# Learned estimates of DFT results

[ML-DFT-r2SCAN] a-SiO2/a-HfO2 (oxide layer: 50% Ge + 50% Sn) (remark: a learned potential made the glass; this method failed a lab check; the HfO2 is largely crystalline): threshold shift = -0.062 V